Learned estimates of DFT results for real and hypothetical materials.

When the (001) surface of FeTa2S6 (space group P-1) is calculated with ML-RPBE, the adsorption energy of atomic nitrogen at the GGA-RPBE level is 2.02 eV.